Rough figures, taken from calculations and perturbed at random

wurtzite GaN, Ge at a site normally held by Ga next to the Sc_Ga substitutional defect; approximate HSE06; energy gain upon Ge_Ga(+1) + Sc_Ga(0) → Ge_Ga–Sc_Ga(+1): 0.54 eV
HfO2 in Pca21, complex of the Ti-on-Hf substitution and a vacancy left by a missing O atom at nearest-neighbour separation; approximate HSE06; binding energy of the complex formed via Ti_Hf(0) + v_O(+2) → Ti_Hf–v_O(+2): 0.72 eV